Estimates, from a fitted model

ML-estimated mean atomic volume [Å³/atom]
Mn3Ni9W4O24 is 10.53
Ca2Ni2C2H8N2O7 is 9.98
TlP2SeO8 (P21/c, monoclinic) is 14.72
TlSeFO2 is 17.95
Rh0.98Sc0.02AsOF9 is 14.06
K2FeH4Te2O10 is 12.20
Rb2Nb0.9V0.1AgS4 is 29.3
ErCPd3 is 14.45